{"compound": "orthorhombic intermetallic SrPd", "space_group": "#63", "method": "ML-DFT-r2SCAN", "density ρ [g/cm3]": 5.92}